Machine-learning estimates, not calculations

According to ML-estimated r2SCAN+rVV10, a tetragonal TiAl(101)/hexagonal TiB₂(101̄1) junction has a W_sep of 3.84 J m⁻².

According to ML-estimated r2SCAN+rVV10, P6422 TaSi2(0001) on F-43m InP(111)B (remark: this method failed a lab check: work of separation) has a W_sep of 2.02 J m⁻².

According to ML-estimated r2SCAN+rVV10, a tetragonal TiAlN₂(110) [rock salt (100)]/cubic ZnGa₂O₄(100) junction (remark: this method failed a lab check: work of separation) has a W_sep of 2.88 J m⁻².

According to ML-estimated r2SCAN+rVV10, P63/mmc Mg(0001) on P63/mcm Y5Ge3(10-10) has a W_sep of 1.7 J m⁻².

At the ML-estimated r2SCAN+rVV10 level, a MAX-phase Ti₂GaN(0001)/orthorhombic ScGe₂(021) junction shows a W_sep of 3.89 J m⁻².

At the ML-estimated r2SCAN+rVV10 level, Pm-3m NbIr3(111) on P63/mmc Ti2GaN(0001) shows a W_sep of 5.83 J m⁻².

At the ML-estimated r2SCAN+rVV10 level, a γ-Ni(111)/cubic LuRh₂(100) junction shows a W_sep of 3.53 J m⁻².

At the ML-estimated r2SCAN+rVV10 level, a trigonal Co₂AlSi₂(011̄1)/TiSi₂(010) [Cmcm] junction shows a W_sep of 2.95 J m⁻².

According to ML-estimated r2SCAN+rVV10, I-42m Cu2ZnGeS4(001) on Fm-3m CdO(100) has a W_sep of 0.77 J m⁻².

According to ML-estimated r2SCAN+rVV10, a hexagonal Dy(101̄1)/zircon GdVO₄(100) junction (remark: this method failed a lab check: work of separation) has a W_sep of 2.28 J m⁻².

According to ML-estimated r2SCAN+rVV10, a hexagonal MoN(101̄0)/orthorhombic KCuO₂(010) junction (remark: this method failed a lab check: work of separation) has a W_sep of 0.38 J m⁻².

According to ML-estimated r2SCAN+rVV10, an α-GaF₃(011̄2)/orthorhombic BaI₂(101) junction has a W_sep of 0.58 J m⁻².

At the ML-estimated r2SCAN+rVV10 level, Ca(111) on an OsO₂(110) substrate (remark: this method has passed no lab check, and failed one on pairs that react) shows a W_sep of 3.81 J m⁻².

According to ML-estimated r2SCAN+rVV10, a NaCl-type ThP(100)/tetragonal WSi₂(001) junction has a W_sep of 1.98 J m⁻².

According to ML-estimated r2SCAN+rVV10, a rhombohedral perovskite PrAlO₃(011̄2)/monoclinic As₂Te₃(001) junction has a W_sep of 0.71 J m⁻².

At the ML-estimated r2SCAN+rVV10 level, a cubic Nb₃Pt(110)/orthorhombic FeAl₆(100) junction shows a W_sep of 4.3 J m⁻².

According to ML-estimated r2SCAN+rVV10, a B1 LaBi(100)/tetragonal Nb₅Si₃(110) junction has a W_sep of 1.96 J m⁻².

At the ML-estimated r2SCAN+rVV10 level, a cubic Cs₂GeF₆(110)/zircon-type HfSiO₄(101) junction shows a W_sep of 0.53 J m⁻².

At the ML-estimated r2SCAN+rVV10 level, P-3m1 Ti2O(10-10) on Pm-3m ZrRu(110) shows a W_sep of 4.2 J m⁻².

According to ML-estimated r2SCAN+rVV10, Pd(111) on an YOF(0001) substrate (remark: this method failed a lab check: a work of adhesion's change between two substrates) has a W_sep of 0.62 J m⁻².

According to ML-estimated r2SCAN+rVV10, R-3m MoB2(01-12) on Fdd2 Ba3P4(010) (remark: this method failed a lab check: work of separation) has a W_sep of 2.15 J m⁻².

At the ML-estimated r2SCAN+rVV10 level, an A15 Nb₃Au(100)/tetragonal NbAs(001) junction shows a W_sep of 4.23 J m⁻².

At the ML-estimated r2SCAN+rVV10 level, an orthorhombic Pd₇Se₄(100)/tetragonal Ir₃Si(001) junction shows a W_sep of 3.17 J m⁻².

At the ML-estimated r2SCAN+rVV10 level, P4/nmm LaOF(101) on P43212 Cu2S(102) shows a W_sep of 0.79 J m⁻².

According to ML-estimated r2SCAN+rVV10, an orthorhombic AlGaN₂(010) [wurtzite (10-10)]/orthorhombic RuGa₂(001) junction has a W_sep of 2.01 J m⁻².

At the ML-estimated r2SCAN+rVV10 level, I4/mmm Pt2Si(112) on P63/mmc ZrNi3(10-10) shows a W_sep of 3.8 J m⁻².

At the ML-estimated r2SCAN+rVV10 level, I4/mcm Pt3Ge(101) on P-31m Ta2N(10-10) shows a W_sep of 4.03 J m⁻².

According to ML-estimated r2SCAN+rVV10, I-42d AgGaS2(110) on I41/a CaZnF4(101) has a W_sep of 0.49 J m⁻².

According to ML-estimated r2SCAN+rVV10, an orthorhombic CaZrO₃(100)/cubic GaP(110) junction has a W_sep of 1.33 J m⁻².

At the ML-estimated r2SCAN+rVV10 level, Bi(0001) on a PbF₂(110) substrate (remark: this method failed a lab check: a work of adhesion's change between two substrates) shows a W_sep of 0.24 J m⁻².

At the ML-estimated r2SCAN+rVV10 level, a face-centered cubic Pt(111)/cubic CoSi(100) junction shows a W_sep of 3.84 J m⁻².

According to ML-estimated r2SCAN+rVV10, a cubic YMg(100)/hexagonal AuSn(101̄0) junction has a W_sep of 2.61 J m⁻².